Machine-learning estimates, not calculations

[ML-HSE06] wurtzite AlN, nearest-neighbor pair of a Sn_Al substitution and B substituting for Al: neutral complex dissociation energy = 0.48 eV
[ML-predicted HSE06] HfZrO4 (space group Pc), Ga_Zr-Cu_i complex, an ordered alloy: energy lowering upon pairing, Ga_Zr(-1) + Cu_i(+2) → Ga_Zr–Cu_i(+1) = 1 eV
[surrogate HSE06] InGaZnO4 (space group P2/m), sodium atom at an interstitial site beside a Sn_Ga substitution, an ordered alloy: binding energy for E_F pinned at the conduction band's bottom = -0.34 eV
[ML-estimated HSE06] HfO2 (space group Pca21), O at an interstitial site and a single I atom replacing O side by side: defect-pair binding energy for I_O(+3) + O_i(0) → I_O–O_i(+3) = 1.29 eV
[ML-estimated HSE06] wurtzite GaN (space group P63mc), empty Ga lattice site next to substitutional Lu on the Ga site: pair binding energy (Lu_Ga(0) + v_Ga(-2) → Lu_Ga–v_Ga(-2)) = 0.51 eV
[ML-HSE06] rutile SnO2 (space group P42/mnm), Ca on the Sn sublattice directly beside Sb on the Sn sublattice: charge-conserving binding energy for Ca_Sn(0) + Sb_Sn(+1) → Ca_Sn–Sb_Sn(+1) = 0.34 eV
[ML-HSE06] quartz (SiO2) (space group P3221), Sc_Si-Sn_Si pair: binding energy associated with Sc_Si(0) + Sn_Si(0) → Sc_Si–Sn_Si(0) = 0.2 eV
[estimated HSE06] zinc-blende GaSb (space group F-43m), As on the Sb site paired with Zn substituting for Ga: binding energy when E_F lies at the conduction band's bottom = 0.08 eV
[surrogate HSE06] fluorite CeO2, Si substituting for Ce immediately neighbouring one N atom in place of a host O atom: binding energy (Fermi level at mid-gap) = 1.3 eV
[ML-predicted HSE06] bulk hexagonal BN, nearest-neighbor pair of substitutional Ga on the B sublattice and substitutional C on the N sublattice: binding energy (positive if they attract) (C_N(0) + Ga_B(0) → C_N–Ga_B(0)) = 0.01 eV
[ML-HSE06] silicon, nearest-neighbour pair of Zn occupying one Si site and the Cl_i defect: binding energy, neutral complex from neutral partners = 2.12 eV
[estimated HSE06] cubic Y2O3 (space group Ia-3), nearest-neighbor pair of phosphorus substituting for yttrium and chlorine replacing an oxygen atom: energy lowering upon pairing, Cl_O(+3) + P_Y(+2) → Cl_O–P_Y(+5) = 0.11 eV